The ML-estimated electronic dielectric constant of Er2Sn2Se7 is 9.8.